ML-r2SCAN on a learned potential's paths predicts that diffusion of interstitial nickel in Au2 Ni9 Y1 (space group No. 166) (path: the easiest) has a diffusion energy barrier of 0.58 eV.
ML-HSE06 on a learned potential's paths gives strontium vacancy diffusion in Cu1 O2 Sr1 (space group No. 123) (ion charge: 2, path: the easiest) a diffusion energy barrier of 2.10 eV.
ML-HSE06 on a learned potential's paths predicts that Th migration by the interstitial mechanism in Th2TiO6 (space group P212121) (charge: 2, path: the easiest) has a diffusion energy barrier of 1.43 eV.
ML-HSE06 on a learned potential's paths predicts that oxygen vacancy diffusion in Hf2 La1 Nd1 O7 (space group No. 2) (ion charge: -2, path: the easiest) has a diffusion energy barrier of 0.52 eV.
ML-r2SCAN on a learned potential's paths predicts that indium vacancy diffusion in In3 La1 (space group No. 194) (path: the easiest) has a diffusion energy barrier of 0.48 eV.
ML-r2SCAN on a learned potential's paths predicts that Pd migration by the interstitial mechanism in PdCr2Te6 (space group P-31m) (path: the easiest) has a diffusion energy barrier of 0.78 eV.
ML-r2SCAN+rVV10 on a learned potential's paths gives diffusion of interstitial barium in Ba2 S2 Se1 (space group No. 71) (ion charge: 3, path: the easiest) a diffusion energy barrier of 0.54 eV.
ML-r2SCAN on a learned potential's paths predicts that Al migration by the vacancy mechanism in Al (space group P63/mmc) (path: the easiest) has a diffusion energy barrier of 0.57 eV.
ML-r2SCAN on a learned potential's paths predicts that silver vacancy diffusion in Ag3 As1 Se4 (space group No. 31) (ion charge: 1, path: the easiest) has a diffusion energy barrier of 0.32 eV.
ML-HSE06 on a learned potential's paths gives O migration by the vacancy mechanism in MnSi2O6 (space group C2/c) (charge: -2, path: the easiest) a diffusion energy barrier of 1.13 eV.
ML-r2SCAN on a learned potential's paths predicts that diffusion of interstitial tin in ordered Sn0.5Ge0.5O2 (space group No. 119) (ion charge: 4, path: the easiest) has a diffusion energy barrier of 1.10 eV.
ML-r2SCAN on a learned potential's paths predicts that oxygen vacancy diffusion in Ni1 O6 P2 (space group No. 12) (ion charge: -2, path: the easiest) has a diffusion energy barrier of 0.88 eV.
ML-HSE06 on a learned potential's paths predicts that barium vacancy diffusion in Ba1 Nb2 O6 (space group No. 20) (ion charge: 2, path: the easiest) has a diffusion energy barrier of 1.95 eV.
ML-HSE06 on a learned potential's paths gives barium vacancy diffusion in Ba2 Cu1 O3 (space group No. 71) (ion charge: 2, path: the easiest) a diffusion energy barrier of 1.39 eV.
ML-r2SCAN on a learned potential's paths predicts that diffusion of interstitial strontium in Mo1 O6 Sr3 (space group No. 14) (ion charge: 2, path: the easiest) has a diffusion energy barrier of 0.42 eV.
ML-r2SCAN on a learned potential's paths predicts that antimony vacancy diffusion in N1 Sb1 (space group No. 216) (ion charge: 3, path: the easiest) has a diffusion energy barrier of 0.99 eV.